Values estimated by a neural network for materials that may not exist (not calculations):

| Crystal | Symmetry | System | Functional | Remark | Result |
|---|---|---|---|---|---|
| orthorhombic Cd3NiCr8S16 | #36 | (100) surface plane, from the bulk band edges | ML-r2SCAN meta-GGA | - | ionization energy 5.54 eV |
| glassy Si–Sb–Se (6 at.% Si, 11 at.% Sb and 83 at.% Se) | - | - | ML-r2SCAN+D3 | a learned potential made the glass | E_form -0.05 eV/atom |
| GaAs/In0.375Al0.3125Ga0.3125P on GaAs(110) | - | - | ML-HSE06 + SOC | this method failed a lab check | valence band offset of GaAs with respect to In0.375Al0.3125Ga0.3125P 0.63 eV |
| rhombohedral PbCo6F14 | #148 | - | ML-r2SCAN+U | - | bulk modulus 94 GPa |
| tetragonal GaCr2O6 | #136 | - | ML-r2SCAN+U | - | bulk modulus 238 GPa |
| Tl(0001) on Sn-ended Ti2SnC(0001) (211 MAX structure) | - | - | ML-r2SCAN+rVV10 | this method failed a lab check | ideal work of separation (W_sep) 1.18 J/m2 |
| amorphous Al47Sr27Nb26 oxide | - | - | ML-r2SCAN+rVV10 | a learned potential made the glass | E_form -3.17 eV/atom |
| monoclinic As2O3 | #14 | As on the O site | an ML model of the study of a defect (r2SCAN+rVV10, against HSE06's band edges) | further charges may be stable | defect formation enthalpy at mid-gap EF under the growth conditions most favourable to the defect 2.42 eV |